Surrogate-model predictions

crystal	space group	system	method	remark	result
α-Al2O3	-	Fe_{Al}-Be_{i} complex	ML-estimated HSE	shallow levels aren't counted	transition level ε(+1/0) measured down from the CBM 2.06 eV
AlN	-	Fe_{Al}-Ti_{Al} complex	estimated HSE	shallow levels aren't counted	transition level ε(-1/-2) measured from the VBM 5.47 eV
GaAs	-	Nb_{Ga}-Cu_{i} complex	ML-estimated HSE	shallow levels aren't counted	transition level ε(+2/+1) measured from the VBM 0.29 eV
BN	F-43m	F on N's site next to Sc on B's site	surrogate HSE	-	E_bind for neutral pair from neutral constituents (positive = bound) 1.93 eV
low quartz (SiO2)	-	Al_{Si}-Sc_{Si} complex	ML-predicted HSE	shallow levels aren't counted	transition level ε(0/-1) measured from the VBM 1.42 eV
C	Fd-3m	B on C's site next to Ti on C's site	estimated HSE	-	E_bind for B_{C}^{-1} + Ti_{C}^{0} → (B_{C}–Ti_{C})^{-1} (positive = bound) -0.91 eV
alpha-quartz GeO2	#152	Al_{Ge}-Si_{O} complex	estimated HSE	-	E_bind for Al_{Ge}^{-1} + Si_{O}^{-2} → (Al_{Ge}–Si_{O})^{-3} (positive = bound) -1.45 eV
zinc-blende InP	F-43m	Mg on In's site next to Mo on In's site	ML-estimated HSE	-	E_bind for Mg_{In}^{-1} + Mo_{In}^{+2} → (Mg_{In}–Mo_{In})^{+1} (positive = bound) 0.54 eV
tetragonal TiSrO3	-	Cu_{Sr}-Li_{i} complex	ML-predicted HSE	-	E_bind for EF at midgap (positive = bound) 0.53 eV
tetragonal rutile SnO2	-	As_{O}-C_{O} complex	ML-HSE	-	E_bind for As_{O}^{+1} + C_{O}^{+4} → (As_{O}–C_{O})^{+5} (positive = bound) 2.19 eV
ZnO	-	Fe_{i}-N_{i} complex	surrogate HSE	-	E_bind for Fe_{i}^{+2} + N_{i}^{0} → (Fe_{i}–N_{i})^{+2} (positive = bound) 1.48 eV
ZnSe	-	Ag_{Zn}-F_{Se} complex	ML-predicted HSE	shallow levels aren't counted	transition level ε(+1/0) measured from the VBM 0.09 eV
C-type Sc2O3	-	F_{O}-In_{Sc} complex	ML-predicted HSE	shallow levels aren't counted	transition level ε(+1/-1) measured from the VBM 4.8 eV
beta-Ga2O3	#12	Cu_{i}-N_{i} complex	ML-HSE	shallow levels aren't counted	transition level ε(+4/+3) measured from the VBM 0.76 eV
ZrHfO4	#7	Si_{O}-Zn_{Zr} complex, ordered alloy phase	ML-estimated HSE	shallow levels aren't counted	transition level ε(+4/+2) measured down from the CBM 3.05 eV
CdTe	-	diffusion of interstitial Sn, q=+1	ML-estimated r²SCAN	-	migration barrier 0.72 eV
GaN	-	H_{i}-Li_{i} complex	surrogate HSE	shallow levels aren't counted	transition level ε(+2/0) measured down from the CBM 0.99 eV
monoclinic ZrO2	-	Ba_{Zr}-Mg_{Zr} complex	ML-predicted HSE	-	E_bind for EF at the CBM (positive = bound) -0.26 eV
Cu2O	#224	Y_{Cu}-Zr_{Cu} complex	ML-estimated HSE	-	E_bind for EF at the VBM (positive = bound) -0.72 eV
rutile (TiO2)	-	As_{O}-Zn_{Ti} complex	ML-estimated HSE	-	E_bind for neutral pair from neutral constituents (positive = bound) 3.4 eV
zinc-blende GaP	F-43m	In on Ga's site next to interstitial C	estimated HSE	shallow levels aren't counted	transition level ε(0/-1) measured from the VBM 1.49 eV
Si	-	Fe_{i}-Ni_{i} complex	ML-HSE	-	E_bind for EF at the VBM (positive = bound) 0.18 eV
α-BeO	-	Li_{Be}-Nb_{Be} complex	ML-estimated HSE	-	E_bind for Li_{Be}^{-1} + Nb_{Be}^{-1} → (Li_{Be}–Nb_{Be})^{-2} (positive = bound) -0.24 eV
4H-SiC	#186	Be_{Si}-Li_{i} complex	estimated HSE	shallow levels aren't counted	transition level ε(0/-1) measured from the VBM 0.49 eV